Output of a DFT surrogate for real and hypothetical materials:

Crystal & Symmetry & Functional & Hole eff. mass [m0] \\
\hline
Ca8 Ge15 Mn4 N28 & #31 & ML-r2SCAN & 7 \\
Ca1 Ge2 O5 & #63 & ML-r2SCAN & 2.3 \\
Ca3 S6 W1 & #225 & ML-r2SCAN & 1.1 \\
Rb2LiDyBr6 & R3m & ML-r²SCAN+rVV10 & 1.8 \\